Machine-learning estimates, not calculations

Q: What does surrogate HSE06 give for a nearest-neighbor Li_Ga–Naᵢ pair in monoclinic Ga₂O₃?
A: The E_bind for (Li_Ga-Naᵢ)• formed from Li_Ga× + Naᵢ• (positive = bound) is 0.72 eV.

Task: estimate the estimated HSE06 result for a nearest-neighbor Te_O–Oᵢ pair in quartz (SiO₂) [#154].
Answer: E_bind for E_F at the CBM (positive = bound) 0.99 eV